Machine-learning estimates, not calculations

According to surrogate HSE06, a hydrogen interstitial beside a chromium interstitial in Ge-I has an energy gain upon Cr_i(+1) + H_i(-1) → Cr_i–H_i(0) of 1.43 eV.
According to estimated HSE06, the first-neighbour pair formed by one K atom in an interstitial position and the Cu_i defect in alpha-quartz SiO2 [P3221] has a stabilization energy of the pair in Cu_i(+2) + K_i(+1) → Cu_i–K_i(+3) of -1.35 eV.
At the surrogate HSE06 level, a C atom occupying a Ti site paired with a F atom occupying an O site in rutile TiO2 (remark: shallow levels aren't counted) shows a ε(+2/+1) referenced to the valence band edge of 0.45 eV.
At the estimated r2SCAN level, the W_C–V_C complex, q = -2 in C [Fd-3m] (diamond-cubic) shows a migration barrier of 7.56 eV.
At the ML-HSE06 level, one O atom in an interstitial position and Ag substituting for Si side by side in Si-I shows a neutral-state association energy of 0.5 eV.
According to surrogate HSE06, one As atom in place of a host Ga atom in the first coordination shell of an interstitial Be atom in cubic GaAs has a defect-pair binding energy for As_Ga(0) + Be_i(+2) → As_Ga–Be_i(+2) of 0.82 eV.
According to surrogate HSE06, Hf in place of one Ce atom paired with a Cu atom at an interstitial site in ceria (CeO2) has a binding energy (positive if they attract) (Hf_Ce(+1) + Cu_i(+2) → Hf_Ce–Cu_i(+3)) of 0.47 eV.
According to ML-estimated HSE06, Hf on B's site next to interstitial Cl in zinc-blende BAs has a binding energy of the pair in charge state +1 of 0.49 eV.
At the ML-predicted HSE06 level, Al on In's site next to interstitial N in bixbyite In2O3 shows a fixed-charge binding energy (q = 0) of 0.55 eV.
At the ML-estimated HSE06 level, Fe on Ga's site next to Hf on Ga's site in alpha-GaN shows a stabilization energy of the pair in Fe_Ga(0) + Hf_Ga(+1) → Fe_Ga–Hf_Ga(+1) of 0.09 eV.
According to estimated HSE06, Ca at a site normally held by Y adjacent to Ni occupying one Y site in bixbyite Y2O3 has a binding energy (Fermi level at mid-gap) of -0.07 eV.
At the ML-HSE06 level, the Ga_Sc-Si_Sc complex in cubic Sc2O3 (remark: shallow levels aren't counted) shows a thermodynamic charge transition level (+1/-1) from the valence band of 4.91 eV.
According to ML-HSE06, Cu at an interstitial site next to interstitial N in monoclinic HfO2 [P21/c] (remark: shallow levels aren't counted) has a transition level above valence band (+5/+4) of 0.53 eV.
At the ML-predicted HSE06 level, Ga on Al's site next to N on O's site in α-Al2O3 [R-3c] (remark: shallow levels aren't counted) shows a thermodynamic charge transition level (+3/+1) from the valence band of 1.05 eV.
At the ML-r2SCAN level, Cl substituting O and migrating via a O vacancy [+3] in ZrSiO4 [I41/amd] (zircon-type) shows a diffusion barrier of 2.7 eV.
According to ML-predicted HSE06, a single Si atom replacing O adjacent to Zr substituting for Ga in β-Ga2O3 (remark: shallow levels aren't counted) has a thermodynamic charge transition level (+1/-1) from the valence band of 3.17 eV.
At the estimated HSE06 level, the Ta_Hf substitutional defect adjacent to an extra Cu atom between lattice sites in hafnon (HfSiO4) shows a defect-pair binding energy for Ta_Hf(0) + Cu_i(-1) → Ta_Hf–Cu_i(-1) of 1.4 eV.
At the estimated HSE06 level, Sr on Al's site next to a vacancy of N in wurtzite AlN (remark: shallow levels aren't counted) shows a ε(+2/+1) referenced to the valence band edge of 1.74 eV.
At the ML-estimated HSE06 level, a complex of an iodine atom occupying an oxygen site and tellurium replacing an oxygen atom in monoclinic ZrO2 (remark: shallow levels aren't counted) shows a +1/-1 thermodynamic level (from VBM) of 4.64 eV.
According to ML-HSE06, a nearest-neighbor pair of a Zn atom occupying a W site and Sc in place of one W atom in tungstenite (WS2) [P63/mmc] has a neutral-state association energy of 0.61 eV.
At the ML-HSE06 level, interstitial W atoms carrying total charge +1 in 4H-SiC shows a hopping barrier for long-range diffusion of 2.63 eV.
At the ML-HSE06 level, interstitially diffusing As [+1] in LaAlO3 [R-3c] (rhombohedral) shows an energy barrier for diffusion (excluding formation) of 1.47 eV.
According to surrogate HSE06, B on Zn's site next to Li on Zn's site in wurtzite ZnO [P63mc] has an energy gain upon B_Zn(+1) + Li_Zn(-1) → B_Zn–Li_Zn(0) of 0.63 eV.
At the estimated HSE06 level, the nearest-neighbour configuration of Ge at a site normally held by Be and a single P atom replacing O in wurtzite BeO shows a defect-pair binding energy for Ge_Be(+2) + P_O(0) → Ge_Be–P_O(+2) of 1.25 eV.